Output of a DFT surrogate for possibly hypothetical materials (not first-principles results).

Sr0.5Pb0.5SnO3/PbSnO3 on KTaO3(001) was studied in an ML model of a dielectric-dependent hybrid+SOC (remark: this method failed a lab check), where its conduction band offset (PbSnO3 relative to Sr0.5Pb0.5SnO3) equals -0.25 eV.
the β-(In0.125Ga0.875)2O3/β-AlGaO3 heterojunction, (010) orientation, at the in-plane lattice constant of β-Al0.75In0.25GaO3 was studied in an ML model of a dielectric-dependent hybrid+SOC (remark: this method failed a lab check), where its conduction band offset (β-AlGaO3 relative to β-In0.25Ga1.75O3) equals 1.33 eV.
Within an ML model of a dielectric-dependent hybrid+SOC, the calcium hafnate/KTa0.5Nb0.5O3 heterojunction, (001) orientation, at the in-plane lattice constant of BaGeO3 (remark: this method failed a lab check) is found to have a conduction band offset (KTa0.5Nb0.5O3 relative to CaHfO3) of -3.04 eV.
Within an ML model of a dielectric-dependent hybrid+SOC, SrZrO3/PbZr0.5Hf0.5O3 on SrZr0.25Hf0.75O3(001) (remark: this method failed a lab check) is found to have a conduction band offset (PbZr0.5Hf0.5O3 relative to SrZrO3) of -1.24 eV.